Estimates, from a fitted model

# ML-estimated volume per atom [Å³]; ML-estimated thermal conductivity [W/mK]; ML-estimated bulk modulus [GPa]; ML-estimated Debye temperature θ_D [K]; ML-estimated isotropic shear modulus [GPa]
Ca2Ta2H6SO13: 10.74 1.3 60 380 30.4
Sr4Ti2WO11: 12.68 2.1 140 450 77
Ca2NiSe6H6: 17.46 1.6 30.4 240 15.5
CoMgH2O3: 8.53 4.0 81 570 49.1
YTe2Pb2AuS3: 26.5 1.0 43.8 160 17.9
Sc2Fe17: 12.84 18 137 420 70
W3H16C3B2S12: 14.20 1.9 16.8 240 9.8
BaCuGe3: 21.2 34 66 300 38.1
LaPb2.88In0.12: 29.8 13 48.6 140 18.3
H8NCl5: 14.07 0.9 11.6 230 5.5
LuGa3Al: 18.46 25 80 260 36.1
Zn13Bi10: 26.5 2.6 45.1 160 17.7
Sr2Re4GeH4O20: 13.41 1.5 39.2 290 22.3
Sn0.57Ge0.43Sb2Te4: 31.2 0.61 33.9 170 18.6
BaFe2Ti2O8: 12.39 2.7 127 460 57
CaMgO7P2: 11.61 2.6 96 580 51